Estimates for ideal, clean interfaces

CsCl-type TmTl (100) grown on orthorhombic YSi (010) / ML-predicted r2SCAN+rVV10 / ideal work of separation: 2.14 J m-2
monoclinic Ni3Sn4 (001) grown on MAX-phase Zr2InN (0001) / ML-predicted r2SCAN+rVV10 / ideal work of separation: 3.8 J m-2
orthorhombic HfSi2 (010) grown on cubic CdSe (110) / ML-predicted r2SCAN+rVV10 (remark: this method failed a lab check: work of separation) / ideal work of separation: 1.51 J m-2
δ-Ni2Si (100) grown on cubic BAs (110) / ML-predicted r2SCAN+rVV10 (remark: this method failed a lab check: work of separation) / ideal work of separation: 2.22 J m-2